# Approximate values from a learned model for real and hypothetical materials

ML-r2SCAN+rVV10 run on La5As4Se (space group C2/m) finished: shear modulus of elasticity = 44 GPa
ML-HSE06 on a learned potential's paths run on AlB4O6N (space group F-43m), Al vacancy diffusion, ion charge: 2, path: the easiest finished: migration energy barrier = 2.9 eV
ML-r2SCAN+rVV10 with HSE06 band edges run on hexagonal CdSe(10-10)/InGaSb2(100) [zincblende (110)] heterojunction, lattice match 2 finished: valence band offset (CdSe relative to InGaSb2) = -1.3 eV
ML-r2SCAN+rVV10 run on I41/a AgTcO4(001) on F-43m CdS(100) (remark: this method failed a lab check) finished: work of separation = 0.8 J m-2
ML-r2SCAN+rVV10 run on amorphous Si47Sr46B7 oxynitride with 12% N (remark: a learned potential made the glass) finished: modulus of elasticity = 66 GPa
ML-r2SCAN+rVV10 run on glassy Sc–Si–O (26.8 at.% Sc, 11 at.% Si and 62.2 at.% O) (remark: a learned potential made the glass) finished: modulus of elasticity = 113 GPa
ML-r2SCAN+U+rVV10 run on NiCu3O4 (space group Pm-3n), (111) surface finished: specific surface energy = 1.5 J m-2
ML-DFT (r2SCAN) run on Hf3Cu2Al7 (space group I4122) finished: Drude plasma frequency = 3.3 eV
ML-r2SCAN+rVV10 run on amorphous Sb oxynitride with 19% N (remark: a learned potential made the glass) finished: density = 5.8 g/cc
ML-r2SCAN+rVV10 run on Fm-3m NaBr(110) on P21/m ZrSe3(001) (remark: this method failed a lab check) finished: work of separation = 0.2 J m-2
ML-r2SCAN+rVV10 run on amorphous Al73Ti20Ge7 oxide (remark: a learned potential made the glass) finished: formation energy = -3.1 eV per atom
ML-DFT (r2SCAN) run on SrZn3Ga2Au4 (space group Cm) finished: estimated band gap = 0.0 eV
an ML model of a dielectric-dependent hybrid+SOC run on K0.5Na0.5Nb0.5Sb0.5O3–K0.5Na0.5NbO3 heterointerface, coherently strained to (001)-oriented NdGaO3 (remark: this method failed a lab check) finished: conduction band offset (K0.5Na0.5NbO3 relative to K0.5Na0.5Nb0.5Sb0.5O3) = -1.4 eV
ML-r2SCAN+rVV10 run on Sn2H3CSO3Cl2 (space group P-1), (01-1) facet, from the bulk band edges finished: VBM depth below vacuum = 6.2 eV
ML-DFT (r2SCAN) run on SrCa2Co3Si9 (space group I4mm) finished: E_form = -0.4 eV per atom
ML-hybrid DFT (HSE06) run on ordered Li2ZnSi0.6Ge0.4Te1.6S2.4 (space group P1) finished: estimated band gap = 2.5 eV